| Crystal | Symmetry | Theory | Double refraction at long wavelengths |
|---|---|---|---|
| Ni₁₂Mo₃O₁₆(SO₄)₅ | Pm | ML-r2SCAN shifted to the HSE06 gap | 0.036 |
| RbTm₂Cu₃Se₅ | I-4m2 | ML-r2SCAN shifted to the HSE06 gap | 0.123 |
| K₆CaBr₄Cl₄ | P1 | ML-r2SCAN+rVV10 shifted to the HSE06 gap | 0.0032 |
| quadruple perovskite Cs₄Bi₂CdCl₁₂ | - | ML-r2SCAN+rVV10 shifted to the HSE06 gap | 0.0052 |